Please note that all values here are machine-learned estimates of the indicated method's results, not actual calculations or measurements. Some random noise has been added.

For silicon with interstitial N sitting right next to one C atom in an interstitial position, surrogate HSE06 gives the binding energy (separated minus paired, all defects neutral) as 3.01 eV.
For a system consisting of the first-neighbour pair formed by one Fe atom in an interstitial position and an interstitial Ni atom in orthorhombic Si2N2O, the surrogate HSE06 pair binding energy (neutral charge states, negative if unbound) is about 1.82 eV.
If you need the interfacial work of separation for Tl(0001) in contact with Zr-ended Zr2SnC(0001) (211 MAX structure) across an interface containing 4.4e14 B atoms per square centimetre (remark: this method has passed no lab check, and failed one on pairs that react), surrogate r2SCAN+rVV10 gives 2.3 J/m².
For the C interstitial sitting between the NiP3 (relaxed from COD 1526484) film and the Si(110) surface (remark: an idealized interface), we find the surrogate r2SCAN interface segregation energy to be -2.1 eV.
The entry for a single Na interstitial placed at the HfGe-on-SiGe(001) interface (remark: an idealized interface) records the surrogate r2SCAN interfacial dopant segregation energy as -1.51 eV.
For a system consisting of the O interstitial next to a single Ga vacancy in β-Ga2O3, the surrogate HSE06 defect-pair binding energy (all species neutral, positive for attraction) is 3.8 eV.
For one Cr atom in an interstitial position immediately neighbouring one N atom in place of a host Ge atom in SiGe, ordered as zinc blende (the real alloy is random) (remark: all defects neutral), we find the surrogate HSE06 pairwise binding energy to be 2.21 eV.
According to surrogate HSE06, the association energy (energy released on pairing, with all species neutral) for a single F atom replacing Ge and one Y atom in place of a host Ge atom side by side in SiGe, ordered as zinc blende (the real alloy is random) equals 2.98 eV.
The value we adopt for the surrogate HSE06 complex binding energy (sum of the two neutral formation energies minus that of the neutral pair) of one Hf atom in place of a host Si atom directly beside Al at a site normally held by Si in Si (Fd-3m) is 0.26 eV.
For the dopant segregation energy for the Y/Si(110) interface with one O atom in an interstitial position (remark: an idealized interface), the surrogate r2SCAN value is -3.61 eV.
This section concerns a single Te atom replacing Ge at the plane of contact between Y3Si5 and Ge(001) (remark: an idealized interface), whose segregation energy (negative when the best interface site is more stable than a site inside the semiconductor) in surrogate r2SCAN is -3.9 eV.
Turning to the interface between Mo(110) and La2O3(0001) (A-type sesquioxide structure) containing F at a coverage of 1.00 ML (remark: this method failed a lab check: a work of adhesion's change between two substrates), the surrogate r2SCAN+rVV10 relaxed work of separation (impurity left on the energetically preferred surface) amounts to 1.74 J/m2.
For a system consisting of the nearest-neighbour configuration of Sc on the In sublattice and interstitial Hf in zinc-blende InP, the surrogate HSE06 pair binding strength (energy by which the neutral pair lies below its separate neutral constituents) is 0.4 eV.
Surrogate r2SCAN segregation energy (negative when the best interface site is more stable than a site inside the semiconductor) for Pt3Si on SiGe(001) with substitutional S at the interface (remark: an idealized interface): about -2.0 eV.
The value we adopt for the surrogate r2SCAN separation energy per unit area (after relaxation, impurity kept on the side that minimizes the energy) of Bi(0001) on calcium hexaboride-type LaB6(111) with an amount of N equivalent to 0.57 ML where the two meet (remark: not checked against measurements) is 0.30 J/m².
